Q: What does an ML model of a learned potential give for a-Si0.87Ta0.07Ti0.03Mg0.03Ox?
A: The density is 2.54 g/cm^3.

Q: What does an ML model of a learned potential give for amorphous Ge10Ga16S74?
A: The density is 2.58 g/cm^3.